Neural-network predictions for possibly hypothetical materials.

hafnium germanide Hf19Ge20 (P2/c), (010) facet / ML-RPBE / RPBE adsorption energy of N -0.89 eV
LuSnPb (P-62m) / ML-PBEsol with spin–orbit coupling / intrinsic resistivity at 300 K 53 μΩ cm